ML-r²SCAN gives Ca7YSi12As4Pd16 (R3) an average volume per atom of 18 Å³ per atom.
ML-r²SCAN predicts that Pt15Sn4Te (P4/mmm, tetragonal) has a density of states at the Fermi level with spin-orbit coupling of 0.37 per eV per atom.
ML-r2SCAN+U gives CuNiAuO4 (Imma) a total DOS at the Fermi energy of 0.34 per eV per atom.
ML-r2SCAN+rVV10 predicts that YEr6Sc2P9 (Immm) (remark: 4f moments left out) has a net spin moment of 0.00 μB per atom.
ML-r²SCAN gives Ba2Rh4InSe3 (P-4m2) a LSPR quality factor −ε′/ε″ (λ = 633 nm) of 0.1.
ML-r²SCAN predicts that AuGaZnZr (Pmmm, orthorhombic) has a lowest plasmon energy of 14 eV.
ML-r2SCAN shifted to the HSE06 gap predicts that In2Li2SeTe3 (C2, monoclinic) has a direct absorption coefficient at 589 nm of 0 per μm.
ML-r2SCAN+rVV10 gives C6H5Cl2CsO4S (P21/c) an average volume per atom of 14 Å³ per atom.